crystal; symmetry; functional; predicted bandgap [eV]
tetragonal BeZn₄O₅; P-42₁m; ML-r²SCAN; 1.8